Crystal, Space group, Functional, Abbe coefficient
BaCa₂PbSe₄, P2/m, ML-r2SCAN+rVV10 shifted to the HSE06 gap, 10.0
NaGe2N3, Cmc21, ML-r2SCAN shifted to the HSE06 gap, 31.4
Ca₂₀As₃PN₂₀, Pnnm, ML-r2SCAN shifted to the HSE06 gap, 11.9
Hg2Ni2SF6, Cm, ML-r2SCAN+U shifted to the HSE06 gap, 20.0
Hf₂MoO₇, R3m, ML-r2SCAN shifted to the HSE06 gap, 24.3
olivine-type lithium manganese arsenate, -, ML-r2SCAN+U shifted to the HSE06 gap, 42.4
CrB₁₂H₁₆Se₃O₅, P2₁3, ML-r2SCAN+rVV10 shifted to the HSE06 gap, 33.5
C₄H₆AgN₃, Pna2₁, ML-r2SCAN+rVV10 shifted to the HSE06 gap, 34.3
KLi2CeH3F10, P-1, ML-r2SCAN shifted to the HSE06 gap, 37.7
C9H11GaO2Se, P-1, ML-r2SCAN+rVV10 shifted to the HSE06 gap, 23.5
Rb₂Ga₂P₂O₉, P1̄, ML-r2SCAN shifted to the HSE06 gap, 72
gadolinium tantalate (GdTaO₄), Cm, ML-r2SCAN shifted to the HSE06 gap with spin–orbit coupling, 37.2
RbKSiSeS₂, C2/m, ML-r2SCAN+rVV10 shifted to the HSE06 gap, 21.8
ordered K₀.₅Na₀.₅C, Pnma, ML-r2SCAN shifted to the HSE06 gap, 29.5
ordered Na₀.₅Li₀.₅SrBr₃, R3, ML-r2SCAN+rVV10 shifted to the HSE06 gap, 35.8
C₁₆H₁₂O₂Se, P1̄, ML-r2SCAN+rVV10 shifted to the HSE06 gap, 16.4
Ca₆N₃ICl₂, P3̄m1, ML-r2SCAN shifted to the HSE06 gap, 15.3
ordered RbMg₀.₅Cd₂.₅PI₃F, P3̄m1, ML-r2SCAN shifted to the HSE06 gap with spin–orbit coupling, 10.3
LiSrCl3, Cmcm, ML-r2SCAN shifted to the HSE06 gap, 49.9
Hf₃SnO₈, P1, ML-r2SCAN shifted to the HSE06 gap, 45.2
CaBi₃Fe₃TiO₁₂, R3, ML-r2SCAN+U shifted to the HSE06 gap, 16.4
Cu₂InPO₆, R3, ML-r2SCAN shifted to the HSE06 gap, 14.0
Ca₃Ga₂S₆, C2/c, ML-r2SCAN+rVV10 shifted to the HSE06 gap, 19.0
K₂NpBr₆, P3̄1m, ML-r2SCAN+rVV10 shifted to the HSE06 gap, 22.1
AgFePaO₄, Imma, ML-r2SCAN+U shifted to the HSE06 gap, 16.3
C9H11ClFNPd, P-1, ML-r2SCAN+rVV10 shifted to the HSE06 gap, 25.6
C₂₀H₁₆N₂, P2₁, ML-r2SCAN+rVV10 shifted to the HSE06 gap, 12.2
ordered K₀.₆₂₅Na₀.₁₈₇₅Li₀.₁₈₇₅Br, Pmma, ML-r2SCAN shifted to the HSE06 gap, 38.5
SrMnCl₄, I4₁/amd, ML-r2SCAN+U+rVV10 shifted to the HSE06 gap, 42.0
KBaP₃O₉·3H₂O, P1̄, ML-r2SCAN shifted to the HSE06 gap, 82
C₁₄H₁₅NbO₂, P1̄, ML-r2SCAN+rVV10 shifted to the HSE06 gap, 15.0
Ba₂(OH)₂ICl, P3m1, ML-r2SCAN shifted to the HSE06 gap with spin–orbit coupling, 36.1